Properties predicted by machine learning for possibly hypothetical materials

Formula; Symmetry; Case; Functional; Remark; Result
Rb2H(SCN)3(110) surface; P21/c; from the bulk band edges; ML-HSE06; -; ionization potential 6.0 eV
In(101)–1L GeS interface; -; -; ML-r2SCAN+rVV10 with HSE06 band edges; this method failed a lab check; electron injection barrier 0.8 eV
junction between Si0.84375Ge0.15625 and Si0.0625Ge0.9375, pseudomorphic on Si0.5Ge0.5(110); -; -; ML-HSE06 + spin-orbit coupling; this method failed a lab check; valence-band edge of Si0.84375Ge0.15625 above that of Si0.0625Ge0.9375 -0.7 eV
junction between BaHf0.75Ti0.25O3 and LaScO3, pseudomorphic on LaScO3(001); -; -; an ML model of a dielectric-dependent hybrid + spin-orbit coupling; this method failed a lab check; valence-band edge of BaHf0.75Ti0.25O3 above that of LaScO3 -0.1 eV